Estimates from a network trained on simulations for materials that may not exist (not simulated directly)

When Ga$_{3}$Se$_{4}$ [C2/m, #12] is calculated with ML-r2SCAN+rVV10, the incompressibility is 29.2 GPa.